| crystal | space group | system | theory | remark | result |
|---|---|---|---|---|---|
| Li$_4$Be$_4$Al$_{12}$TeO$_{27}$ | P$\bar{1}$ | - | ML-r²SCAN | - | bulk modulus 188 GPa |
| CaZn$_6$Si$_2$O$_{11}$ | Cc | T/K = 300 | ML-r²SCAN | - | isotopically pure lattice thermal conductivity 4 W/(m K) |
| β-Ga$_2$O$_3$(001)/WIr interface | - | - | ML-r2SCAN with HSE06 band edges | this method failed a lab check | electron barrier 0.6 eV |
| Im-3m Nb(100) on P63/mmc InGaO3(10-12) | - | - | ML-r2SCAN+rVV10 | this method failed a lab check | work of separation 3.4 J/m² |
| titanium nitride (001)–B-terminated niobium diboride (0001) interface | - | - | ML-r2SCAN+rVV10 | this method failed a lab check | work of separation 2.3 J/m² |
| C$_{17}$H$_{20}$O | Cc | (22$\bar{1}$) face | ML-r2SCAN+rVV10 | - | ionization potential 5.1 eV |
| V$_3$S$_4$ (trivanadium tetrasulfide) | C2/m | $\mathrm{v_{S}}^{0}$ center, S-rich conditions | ML-r²SCAN | - | defect formation energy 3.6 eV |
| BaFe4TiS7 | P1 | - | ML-r2SCAN+U | - | mean electron mass 7 electron masses |
| orthorhombic chromium tetraboride (101) contact to hexagonal silicon nitride (0001) | - | - | ML-r2SCAN+rVV10 with HSE06 band edges | this method failed a lab check | electron barrier 4.1 eV |
| In$_{0.0625}$Al$_{0.3125}$Ga$_{0.625}$N/In$_{0.125}$Al$_{0.625}$Ga$_{0.25}$N heterojunction on AlN(0001) | - | - | ML-HSE06 + spin-orbit coupling | this method failed a lab check | electron barrier from the first layer into the second 0.1 eV |
| Sr$_3$Pt$_2$ | R$\bar{3}$ | - | ML-r²SCAN | - | resistivity at 300 K 43 μΩ cm |
| a-Ta$_2$O$_5$-Al$_2$O$_3$-TiO$_2$-SiO$_2$ (molar ratio 47.8:26.1:20.9:5.2) | - | - | ML-r²SCAN | a learned potential made the glass | predicted gap with tail states 3.4 eV |
| Cs$_5$Ag$_2$PO$_4$ | P$\bar{4}$2m | - | ML-HSE | - | electronic permittivity 3.5 |
| InAlAs$_2$(001)/Nb$_3$Ir interface | - | - | ML-r2SCAN with HSE06 band edges | this method failed a lab check | electron barrier 0.6 eV |
| a-Se$_{51}$S$_{28}$As$_{18}$Ge$_3$ | - | - | an ML model of a learned potential | - | density 3.6 g/cm³ |
| hexagonal hafnium diboride (11$\bar{2}$0)/trigonal calcium metaantimonate (10$\bar{1}$1) interface | - | - | ML-r2SCAN+rVV10 | this method failed a lab check | work of separation 3.1 J/m² |